Compound; Symmetry; System; Functional; Remark; Result
SrYB4C2; R-3m; (10-17) surface; ML-DFT (PBEsol); -; γ_surf 1.39 J m-2
Cs2CuCl4; Pnma, no. 62; -; ML-r2SCAN+rVV10; -; shear modulus of elasticity 6.7 GPa
amorphous Ge22In18S60; -; -; ML-r2SCAN+rVV10; a learned potential made the glass; energy of formation from the elements -0.42 eV per atom
junction between GaAs and In0.125Al0.8125Ga0.0625As0.375P0.625 (substrate: Ge(001)); -; -; ML-HSE06+SOC; this method failed a lab check; conduction band offset (In0.125Al0.8125Ga0.0625As0.375P0.625 relative to GaAs) -0.05 eV
ErRh3C; Pm-3m, no. 221; -; ML-r2SCAN meta-GGA; 4f levels left out; predicted energy gap 0.00 eV
CuPd (110)/Y2SiO5 (−111); -; -; ML-r2SCAN+rVV10 with HSE06 band edges; -; Schottky barrier Φn 3.42 eV
ML BiOI/Mg (0001) interface; -; -; ML-r2SCAN+rVV10 with HSE06 band edges; this method failed a lab check; Schottky barrier Φn -0.56 eV
GeSiS glass (atomic ratio Ge:Si:S = 35:24:41); -; -; ML-r2SCAN+D3; a learned potential made the glass; predicted electronic gap not counting tail states 1.60 eV
(010)-oriented In2Si surface; Cmcm, no. 63; -; ML-r2SCAN meta-GGA; -; γ_surf 0.40 J m-2
ZrO2 (101) [P42/nmc] on BaSiF6 (10-10) [R-3m]; -; -; ML-r2SCAN+rVV10; this method failed a lab check; W_sep 0.60 J m-2
Fr2PtSe2; Immm, no. 71; -; ML-r2SCAN+rVV10; -; predicted energy gap 1.24 eV
TiSn7O16; Immm, no. 71; Sn-site Al; ML-HSE06 hybrid DFT; further charges may be stable; (+/0) donor level above the valence band 0.32 eV